## Cd4Rb3KB12O24 [No. 2]
ML-r2SCANh results
electronic permittivity: 2.50

## lithium strontium bromide (Li2SrBr4) [No. 62]
ML-r2SCAN and r2SCAN+rVV10 results
electronic permittivity: 3.22

## CdCoTeO6 [P-31c]
ML-r2SCAN+U and HSE06 results
electronic permittivity: 4.94

## RbVO6S [No. 19]
ML-r2SCAN and HSE06 results
electronic permittivity: 2.87

## potassium indium tin fluoride (K4In3SnF17) [No. 2]
ML-r2SCAN results
electronic permittivity by r2SCAN: 2.08

## MgAl2S4 (magnesium thioaluminate) [No. 227]
ML-HSE06 results
electronic permittivity: 5.05

## PbMoO4 (lead molybdate) [No. 88]
ML-r2SCANh results
electronic permittivity: 4.66

## Sr-Ca-Sn compound SrCaSn [No. 62]
ML-r2SCAN results
electronic permittivity by r2SCAN: 13.2

## titanium manganese platinum fluoride (Ti2MnPt3F18) [No. 148]
ML-PBEsol+U results
electronic permittivity: 3.51

## zinc palladium oxide (Zn2PdO4) [No. 55]
ML-HSE06 results
electronic permittivity: 6.03

## yttrium copper zirconium sulfide (YCuZrS4) [No. 25]
ML-r2SCAN results
electronic permittivity by r2SCAN: 8.6

## P2Te3 [Cc]
ML-r2SCAN results
electronic permittivity: 12.9

## lithium yttrium bismuth sulfide (Li2YBiS4) [No. 10]
ML-r2SCAN and r2SCAN+rVV10 results
electronic permittivity: 6.90

## Rh3IrS6 [P-1]
ML-r2SCAN results
electronic permittivity: 19.2

## HgBa2V2O8 [No. 148]
ML-HSE06 results
electronic permittivity: 3.86

## Ag2Nd2Se3S [No. 156]
ML-HSE06 results
electronic permittivity: 7.07

## barium tantalum oxide (Ba5Ta2O12) [No. 12]
ML-HSE06 results
electronic permittivity: 3.66

## nickel iron oxide (NiFe10O16) [No. 14]
ML-r2SCAN+U and HSE06 results
electronic permittivity: 5.61

## LiSm2AgS4 [Cmcm]
ML-r2SCAN results
electronic permittivity: 6.06

## C2H6O6Sr [No. 19]
ML-r2SCAN results
electronic permittivity by r2SCAN: 2.38

## Y4NbGaSi2O13 [P321]
ML-HSE06 results
electronic permittivity: 3.76

## CaH2P4O12 [No. 14]
ML-r2SCAN results
electronic permittivity by r2SCAN: 2.36

## Sb3O4Br [No. 13]
ML-r2SCAN results
electronic permittivity: 4.95

## zinc scandium rhodium oxide (ZnScRhO4) [No. 74]
ML-r2SCAN results
electronic permittivity: 5.45

## Ca5Nb3O12F [No. 2]
ML-HSE06 results
electronic permittivity: 3.31

## bismuth yttrium telluride (BiYTe3) [No. 160]
ML-r2SCAN and r2SCAN+rVV10 results
electronic permittivity: 13.4

## zinc aluminum sulfide (Zn5Al2S8) [No. 119]
ML-r2SCAN results
electronic permittivity by r2SCAN: 5.10

## SrSi7P10 [No. 215]
ML-HSE06 results
electronic permittivity: 10.3

## ZrO3 [P21/c]
ML-r2SCAN and HSE06 results
electronic permittivity: 3.89

## lithium tungsten oxide (Li3WO4) [No. 13]
ML-r2SCAN results
electronic permittivity: 4.41

## Sc3AsS3 [R3c]
ML-HSE06 results
electronic permittivity: 9.8

## PdMn2TaSc2O12 [No. 7]
ML-HSE06 results
electronic permittivity: 7.02